# A fitted model's guesses

crystal	space group	functional	shear elastic modulus [GPa]
BiCsKSn	Pbcm, #57	ML-r²SCAN+rVV10	8
B4F25Sn2Sr3Tl3	Pbcn, #60	ML-r2SCAN	10
BC28Nb21Sc9	F-43m, #216	ML-r2SCAN	179
IrLiNdO6Sn	P2_1, #4	ML-r2SCAN	59
Mg5N8Sc	F-43m, #216	ML-r2SCAN	55
CsFrS9Si4	P6_3, #173	ML-r2SCAN	14
As5BaBi3Sb2	Cmcm, #63	ML-r²SCAN+rVV10	21
AuIn5S4Se4	P-42m, #111	ML-r²SCAN+rVV10	14
Zn9Ni3Ag2Pt3	Amm2	ML-r2SCAN	46
B2CPS2	P3m1, #156	ML-r2SCAN	43
AsNb	Pmmn, #59	ML-PBEsol	94
MnN4Sn2Zn	I-4, #82	ML-r²SCAN+rVV10	56
CdCu2O6U	Ibca, #73	ML-r²SCAN+U	44
C3HfNb2	Pmmn, #59	ML-r2SCAN	208
Ca4GaIr5	P4/mmm, #123	ML-r2SCAN	48
Fe5H2LaPd9	I4/mmm, #139	ML-r2SCAN	49